Estimates, from a fitted model

Columns: ML-estimated band gap [eV]; ML-estimated average atomic volume [Å³]; ML-estimated bulk modulus K [GPa]
CuCS0.8O0.2NI0.04 = 3.69, 17.00, 30.4
Sr₂Mg₀.₉₇Cd₀.₀₃As₂ = 1.61, 28.4, 42.9
F1 Li1 O4 P1 Y1 = 7.81, 11.37, 98
K4 Mo4 Pt3 S22 Ta2 = 1.42, 23.6, 21.9
LaSe3Sm (Cmcm) = 1.54, 26.9, 66
MnO₀.₉₄F₀.₀₆ = 4.15, 11.27, 146
Tl2SnAs1.7Sb0.3S6 = 1.68, 25.6, 23.7
Zn0.97Cu0.03O = 3.20, 11.96, 141
Cs3 Si1 Te3 = 2.45, 44.1, 12.2
Rb2Sn3(SbSe5)2 = 1.57, 30.8, 19.0
O1 Se1 V1 = 0.45, 15.63, 51
Al1 Ba2 In1 Te5 = 1.50, 35.6, 28.6
Tl₂TeS₂.₅₅O₀.₄₅ (Pnma, no. 62) = 1.62, 27.3, 21.2
Cs2 O10 Ti3 Y2 = 3.39, 14.00, 99
Ba₃Bi₀.₄₆Al₁.₅₄TeO₉ = 3.22, 13.52, 142
Ba₂Mn₀.₉₂Ni₀.₀₈Ag₁.₈₆Se₂O₂ = 1.17, 20.3, 60
Mg3Sb4Te13 = 0.52, 31.1, 31.5
Ba0.6Ca0.4CrS4 = 1.48, 23.6, 36.8
Ba1 Ge1 Rb2 S4 = 3.70, 29.4, 25.1
CsInTe0.8Se1.2 = 2.30, 38.5, 16.9
K₂Si₀.₂Ge₀.₈F₆ = 8.16, 14.39, 26.6
SbSe0.9S0.1 = 0.78, 27.3, 37.4
Eu₀.₂Gd₀.₈TiNbO₆ = 3.71, 12.20, 156
Bi₁.₅₈Sb₀.₄₂Te₃ = 0.15, 33.3, 37.5